Estimates for ideal, clean interfaces

compound  method  work of separation (WoS) [J/m²]
Pm-3m TbHg(100) on Fm-3m Rh(111)  ML-predicted r2SCAN+rVV10  4.21